| Formula | Space group | Case | Method | Remark | Result |
|---|---|---|---|---|---|
| a-ZrO2 with a largely disordered BeHf metal gate, interfacial oxygen 7 nm⁻² | - | - | ML-r2SCAN meta-GGA | a learned potential made the glass; this method failed a lab check | effective metal work function 3.54 eV |
| (10-2)-oriented Sr2FeF7 surface | P2_1/c | from the bulk band edges | ML-HSE06 hybrid DFT | - | E_vac − E_VBM 9.31 eV |
| SrLaZrGa | F-43m | - | ML-r2SCAN meta-GGA | - | plasma energy ħω_p 2.89 eV |
| calcium zirconium hexafluoride | R-3 | - | ML-r2SCAN meta-GGA | - | effective mass of electrons 7.7 mₑ |
| tetragonal BiOI(001) on a tetragonal SnO2(110) substrate | - | - | ML-r2SCAN+rVV10 with HSE06 band edges | - | valence band offset of BiOI with respect to SnO2 1.74 eV |
| CsCa(N3)3·H2O | P-1 | N vacancy | ML-r2SCAN with HSE06 band edges | further charges may be stable | E(+/0) - E_VBM 3.55 eV |
| Ga(010) on VSi2(11−21) (C40 structure) | - | - | ML-r2SCAN+rVV10 | this method failed a lab check | ideal work of separation 2.12 J/m^2 |
| (001)-oriented Y2Pd2Ga surface | Immm | - | ML-r2SCAN meta-GGA | - | workfunction 2.48 eV |